Machine-learning estimates, not calculations

crystal & space group & system & method & result \\
\hline
monoclinic HfO$_{2}$ & P2$_{1}$/c & $\mathrm{O_{i}}$-$\mathrm{Fe_{Hf}}$ & ML-HSE & association energy (neutral defects, energy cost of separating the pair) 0.71 eV \\
monoclinic HfZrO$_{4}$ & Pc & $\mathrm{O_{i}}$-$\mathrm{Ba_{Hf}}$, long-range-ordered alloy & ML-predicted HSE & association energy (($\mathrm{Ba_{Hf}}$-$\mathrm{O_{i}}$)$^{2-}$ formed from $\mathrm{Ba_{Hf}}^{2-}$ + $\mathrm{O_{i}}^{0}$, energy cost of separating the pair) 0.82 eV \\
diamond cubic Si & Fd$\bar{3}$m & vanadium interstitial defect next to a substitutional Te dopant & ML-estimated HSE & association energy (($\mathrm{Te_{Si}}$-$\mathrm{vanadium_{i}}$)$^{2+}$ formed from $\mathrm{Te_{Si}}^{+}$ + $\mathrm{vanadium_{i}}^{+}$, energy cost of separating the pair) 0.34 eV \\
CuAu-I ordered InGaAs$_{2}$ & - & $\mathrm{Ta_{In}}$-$\mathrm{Cd_{Ga}}$, long-range-ordered alloy & surrogate HSE & association energy (($\mathrm{Cd_{Ga}}$-$\mathrm{Ta_{In}}$)$^{+}$ formed from $\mathrm{Cd_{Ga}}^{-}$ + $\mathrm{Ta_{In}}^{2+}$, energy cost of separating the pair) 0.55 eV \\
beta-Ga$_{2}$O$_{3}$ & C2/m & $\mathrm{La_{Ga}}$-$\mathrm{Fe_{Ga}}$ & surrogate HSE & association energy (E$_{F}$ at midgap, energy cost of separating the pair) 0.1 eV \\
sapphire (Al$_{2}$O$_{3}$) & - & $\mathrm{O_{i}}$-$\mathrm{Ag_{Al}}$ & ML-predicted HSE & association energy (E$_{F}$ at midgap, energy cost of separating the pair) 0.46 eV \\
w-AlN & - & $\mathrm{Nb_{Al}}$-$\mathrm{Be_{Al}}$ & ML-predicted HSE & association energy (($\mathrm{Be_{Al}}$-$\mathrm{Nb_{Al}}$)$^{0}$ formed from $\mathrm{Be_{Al}}^{-}$ + $\mathrm{Nb_{Al}}^{+}$, energy cost of separating the pair) 0.75 eV \\
monoclinic ZrO2 & P21/c & La on Zr's site next to interstitial N & ML-predicted HSE & association energy (($\mathrm{La_{Zr}}$-$\mathrm{N_{i}}$)$^{2+}$ formed from $\mathrm{La_{Zr}}^{-}$ + $\mathrm{N_{i}}^{3+}$, energy cost of separating the pair) 1.09 eV \\
C-type Y$_{2}$O$_{3}$ & - & $\mathrm{F_{i}}$-$\mathrm{B_{Y}}$ & ML-estimated HSE & association energy (($\mathrm{B_{Y}}$-$\mathrm{F_{i}}$)$^{3-}$ formed from $\mathrm{B_{Y}}^{2-}$ + $\mathrm{F_{i}}^{-}$, energy cost of separating the pair) -0.02 eV \\
cubic C & Fd$\bar{3}$m & $\mathrm{Zn_{C}}$-$\mathrm{Al_{C}}$ & surrogate HSE & association energy (neutral defects, energy cost of separating the pair) 3.99 eV \\
α-quartz SiO$_{2}$ & P3$_{2}$21 & $\mathrm{K_{i}}$-$\mathrm{Y_{Si}}$ & surrogate HSE & association energy (neutral defects, energy cost of separating the pair) 6.97 eV \\
rutile SnO$_{2}$ & P4$_{2}$/mnm & $\mathrm{Sb_{Sn}}$-$\mathrm{P_{O}}$ & ML-predicted HSE & association energy (($\mathrm{P_{O}}$-$\mathrm{Sb_{Sn}}$)$^{6+}$ formed from $\mathrm{P_{O}}^{5+}$ + $\mathrm{Sb_{Sn}}^{+}$, energy cost of separating the pair) -1.22 eV \\